Surrogate-model predictions

| Formula | Functional | Remark | Work of separation [J/m²] |
|---|---|---|---|
| La(111)/SiO<sub>2</sub>(110) (rutile structure) | ML-estimated r²SCAN+rVV10 | this method failed a lab check: a work of adhesion's change between two substrates | 1.65 |
| B1 TbTe(100) grown on ε-Cu<sub>15</sub>Si<sub>4</sub>(100) | ML-estimated r²SCAN+rVV10 | - | 1.56 |